Estimates, from a fitted model

For each compound: ML-estimated band gap [electron-volts]; ML-estimated hardness [gigapascals]; ML-estimated point of fusion [K]; ML-estimated Debye temperature Θ_D [K]; ML-estimated volume per atom [Å³]
Ag1 K5 Mg3 P4, 1.59, 2.23, 1071, 283, 27
Cu$_2$Zn$_{0.8}$Cd$_{0.2}$SnS$_4$ (#82), 1.47, 3.03, 1266, 298, 20
As$_{0.6}$P$_{0.4}$, 0.21, 3.04, 885, 258, 21
LiAs$_3$H$_{1.9}$Ag$_{0.1}$O$_9$, 3.74, 3.54, 806, 405, 11.1
Ba6 Gd1 In1 Mn2 Se11, 2.00, 1.94, 1511, 198, 30
Rb1 Sc1 Se2, 2.40, 1.88, 1576, 251, 27
Ni1 P1 Sb1, 0.48, 7.3, 1115, 353, 17.4
Ca1 Co1 F1 Se1, 1.29, 3.14, 1402, 291, 16.6
Bi2 Cl1 In1 O4, 2.40, 2.91, 1307, 280, 16.2
Ge$_{0.1}$Sn$_{0.9}$Bi$_2$Te$_4$, 0.19, 0.60, 853, 151, 32
B$_{0.2}$La$_{0.8}$AgSe$_2$, 1.71, 1.79, 1319, 195, 24
Cd1 Ce1 Ho2 S4 Te2, 1.62, 2.48, 1600, 215, 27
SrZn$_{1.98}$Cd$_{0.02}$Sb$_2$, 0.21, 2.16, 1219, 216, 27
Bi0.95In0.05S2 (C2/m), 1.18, 1.44, 979, 183, 24
Gd2WO6, 4.05, 6.4, 2223, 379, 13.2
K$_{0.25}$Ag$_{0.75}$Zn$_4$Sb$_3$O$_{12}$, 3.12, 7.8, 1559, 436, 12.1
Ge1 Na2 S3, 3.18, 1.44, 928, 257, 24
Cs$_{0.2}$Rb$_{0.8}$CdCl$_3$, 4.96, 0.58, 756, 188, 28
K1 Nb1 O9 S2, 3.61, 3.40, 924, 322, 14.3
Cd1 La2 Se4, 1.92, 2.29, 1625, 202, 28
Li2 Te2 Zn1, 2.53, 1.37, 1148, 218, 24
K$_2$NbCuSe$_{0.3}$S$_{3.7}$, 2.63, 1.51, 1085, 211, 26
Ga1 Se5 Sm1 Sr2, 2.29, 2.89, 1455, 229, 27
Hg$_2$Ge$_{0.95}$Si$_{0.05}$Te$_4$, 0.60, 1.18, 809, 143, 32
Cu1 P1 S3 Tl1, 2.17, 1.41, 865, 202, 22
Pr$_{1.98}$Ge$_{0.02}$O$_3$, 4.12, 6.4, 2389, 345, 15.9
O2 P1 (#14), 6.61, 4.86, 626, 354, 13.6
O21 Pb4 Te6 V2, 3.05, 2.59, 1022, 248, 15.3
InAgTe$_{1.98}$S$_{0.02}$, 0.98, 1.22, 1016, 155, 33
Gd4 O4 Te4 Ti1, 0.19, 3.72, 1756, 231, 22
Bi8 Cd12 Ge17 O58, 3.30, 4.91, 1305, 326, 13.7
RbCuZrTe2.7Se0.3, 0.38, 1.64, 1240, 166, 30